Estimates, from a fitted model

For each compound: ML-estimated energy gap [eV]; ML-estimated hardness [HV]; ML-estimated modulus of rigidity [gigapascals]
Sb2SeI2O11 | 3.58 435 24
In0.69Ga0.31As0.7P0.3 | 0.98 485 34
K2Zn0.7Cd0.3Sn2Se6 | 1.96 140 11
Al0.27In0.73As | 0.99 439 32
TlDyS0.5Se1.5 | 1.57 162 24
NaGa0.9Y0.1O2 | 4.45 477 33
Ag0.04Pb0.96Se | 0.27 52 25
Fe2O2Te | 1.09 385 36